Formula  Space group  Functional  Reflectance at the dip [%]
LaY2Mg6Ag3Au12  R-3m, No. 166  ML-r2SCAN  56.2
Sr2MgPt3Ga4  P-4m2  ML-r2SCAN  46.6
La15Sc13Ga4Ag6  Imm2, No. 44  ML-r2SCAN  54.4
La2Hf2Fe3CuPd9  Cm, No. 8  ML-r2SCAN  48.9
TaP5  Cmmm  ML-r2SCAN  41.6
Sc4NiBi2  I4/mcm  ML-r2SCAN  41.8
La4CuAl2  R-3m, No. 166  ML-r2SCAN  51.4
Hf3ZrPd4Pt3Au2  P-62m, No. 189  ML-r2SCAN  45.2